Source of all values: a machine-learned model estimating the named method's output, not calculations or measurements. Some random noise has been added.

For the binding energy (drop in energy from two distant neutral defects to one neutral pair) of Al at an interstitial site directly beside Sc at a site normally held by Zr in Hf0.5Zr0.5O2 in hafnia's polar orthorhombic form, with Hf and Zr in alternate (001) planes, estimated HSE06 yields about 5.2 eV.
We consider the S_i defect in the first coordination shell of one Sc atom in an interstitial position in cubic BN, for which the estimated HSE06 binding energy (neutral pair relative to its separate neutral parts, positive if bound) is about 5.4 eV.
With estimated HSE06, the pair binding energy (energy of the isolated neutral defects minus that of the neutral pair) for a complex of the Mo interstitial and the Nb interstitial at nearest-neighbour separation in HfO2 (P21/c) is 0.9 eV.
The binding energy (energy released when two neutral defects form a neutral pair) for a single In atom replacing Ti and one C atom in place of a host Ti atom on neighbouring sites in TiO2 (I41/amd), according to estimated HSE06, is about 0.79 eV.
For an interstitial Fe atom next to the Al-on-W substitution in bulk 2H-WS2, the binding energy (drop in energy from two distant neutral defects to one neutral pair) at the estimated HSE06 level of theory is 0.96 eV.
Estimated binding energy for the Sb-on-Ce substitution immediately neighbouring the O monovacancy in fluorite CeO2 (remark: all defects neutral) (estimated HSE06): 1.1 eV.
The estimated HSE06 value of the binding energy (drop in energy from two distant neutral defects to one neutral pair) for a complex of one Si atom in place of a host O atom and the H-on-O substitution at nearest-neighbour separation in TiO2 (I41/amd) is -0.6 eV.
The entry for a defect pair in polar orthorhombic HfO2 with substitutional Ti on the Hf site next to a single W interstitial records the estimated HSE06 binding energy (drop in energy from two distant neutral defects to one neutral pair) as 1.86 eV.
